Machine-learning estimates, not calculations

Q: What does estimated HSE06 give for Cᵢ-Si_Hf in monoclinic HfO₂ (remark: shallow levels aren't counted)?
A: The (2+/+) double donor level above the valence band is 3.27 eV.